{"compound": "In2W2O5", "space_group": "P2_1", "system": "(001)-oriented surface", "method": "ML-DFT-PBEsol", "E_surf [J m-2]": 0.27}
{"compound": "KCr(SeO4)2", "space_group": "C2/m", "system": "(100)-oriented surface", "method": "ML-DFT-r2SCAN", "E_surf [J m-2]": 0.52}
{"compound": "Lu2Se2S", "space_group": "Immm", "system": "(010)-oriented surface", "method": "ML-DFT-r2SCAN", "E_surf [J m-2]": 0.50}
{"compound": "GaGe2Si", "space_group": "I-42d", "system": "(211)-oriented surface", "method": "ML-DFT-r2SCAN", "E_surf [J m-2]": 0.85}